Properties predicted by machine learning for known or invented materials (not simulated directly)

Y5GeS4 (space group P63/mmc) | ML-r²SCAN | R(550 nm): 38.1 %
Mn5Ge2Ir (space group F-43m) | ML-r²SCAN | R(550 nm): 50.6 %